Estimates, from a fitted model

Columns: ML-estimated bandgap [eV]; ML-estimated highest phonon frequency [cm⁻¹]
Zn<sub>0.48</sub>Cd<sub>2.52</sub>O<sub>4</sub> = 2.18 611
Na2Cd0.2Mg1.8O3 = 4.42 626
Cs<sub>0.99</sub>Rb<sub>0.01</sub>B<sub>3</sub>P<sub>2</sub>S<sub>10</sub> = 3.46 913
F<sub>7</sub>GaO<sub>5</sub>Si<sub>2</sub>Sr<sub>3</sub> = 7.03 961
Ba<sub>2</sub>InS<sub>5</sub>Sm = 2.85 358
LaGaCo1.9Mn0.1O6 = 1.22 724
LiH2P3O9 (P21/c) = 8.01 2127
Cu<sub>2</sub>GeLi<sub>2</sub>S<sub>4</sub> = 2.54 464